formula & symmetry & method & result \\
\hline
(001)-oriented BeNbZn₄HgS₈ surface & P4̄2₁m & ML-r²SCAN+rVV10 & surface energy 0.6 J/m2 \\
V₃CuSe₂ & P4/mmm & ML-r2SCAN & plasma frequency 2.1 eV \\